Approximate values from a learned model (not first-principles results)

cubic SbB3O6 in P213, No. 198 by ML-HSE → estimated bandgap energy 6.35 eV
MgCdO2 in R3m by ML-HSE → estimated bandgap energy 2.29 eV
monoclinic Sn2PoB2S2F10 in P21, No. 4 by ML-HSE → estimated bandgap energy 2.46 eV
rhombohedral BiScSe in R32, No. 155 by ML-HSE → estimated bandgap energy 0.00 eV
triclinic Gd2Mn3O6 in P-1, No. 2 by ML-HSE → estimated bandgap energy 3.00 eV
monoclinic Cs4Bi2O5 in C2/m, No. 12 by ML-HSE → estimated bandgap energy 3.62 eV
orthorhombic Hf26Fe3Te31 in Amm2, No. 38 by ML-HSE → estimated bandgap energy 0.00 eV
rhombohedral TlCa2SbO6 in R3m, No. 160 by ML-HSE → estimated bandgap energy 2.55 eV
cubic Ca2YNbO6 in Fm-3m, No. 225 by ML-HSE → estimated bandgap energy 4.41 eV
tetragonal CsAsBa in I-4, No. 82 by ML-HSE → estimated bandgap energy 1.52 eV
MgAl2SiO6 in R-3m by ML-HSE → estimated bandgap energy 6.53 eV
tetragonal EuYbH2Br2 in P4mm, No. 99 by ML-HSE → estimated bandgap energy 2.48 eV